Surrogate-model predictions

We ran ML-r2SCAN+rVV10 on a Sn(101)/YAg(111) stack and found that its work of separation (WoS) is 2.28 J/m^2.
When Pd(001) on Ni2B(101) (CuAl2 structure) is calculated with ML-r2SCAN+rVV10 (remark: this method has passed no lab check, and failed one on pairs that react), the interfacial cleavage energy is 3.94 J/m^2.
We ran ML-r2SCAN+rVV10 on Al(111) on top of rutile-structured SiO2(100) (remark: this method failed a lab check: a work of adhesion's change between two substrates) and found that its interfacial cleavage energy is 0.33 J/m^2.
We ran ML-r2SCAN+rVV10 on Zr(0001) on top of AlN(10−10) (remark: this method failed its lab check) and found that its interfacial cleavage energy is 2.88 J/m^2.
We ran ML-r2SCAN+rVV10 on a Pt2Si(101)/Co2FeAl(110) stack and found that its work of separation (WoS) is 3.21 J/m^2.
We ran ML-r2SCAN+rVV10 on a CaTiO3(100)/LaN(100) stack and found that its work of separation (WoS) is 1.01 J/m^2.
We ran ML-r2SCAN+rVV10 on Pm-3m RuAl(100) on Pm-3m SmRh(111) and found that its work of separation (WoS) is 4.47 J/m^2.
We ran ML-r2SCAN+rVV10 on a hexagonal MoTe2(0001)/PtS(100) stack and found that its work of separation (WoS) is 0.9 J/m^2.